Machine-learning estimates, not calculations

| Formula | Space group | Case | Theory | Result |
|---|---|---|---|---|
| cubic yttrium(III) oxide | Ia-3, #206 | As_O–Ca_Y pair | ML-predicted hybrid DFT (HSE06) | binding energy (positive if they attract) (As_O(+1) + Ca_Y(-1) → As_O–Ca_Y(0)) 0.78 eV |
| baddeleyite-type hafnium dioxide | - | Co_i–H_i pair | ML-hybrid DFT (HSE06) | binding energy (positive if they attract) (Co_i(+1) + H_i(-1) → Co_i–H_i(0)) 0.74 eV |
| germanium oxide | P42/mnm, #136 | diffusion of Ge-site Be via Ge vacancies, rutile, 6- charge state | ML-predicted DFT (r2SCAN) | migration barrier 2.2 eV |
| theta-aluminium oxide | - | Sn_Al–Sn_Al pair | surrogate hybrid DFT (HSE06) | binding energy (positive if they attract) (Sn_Al(-1) + Sn_Al(+1) → Sn_Al–Sn_Al(0)) 0.84 eV |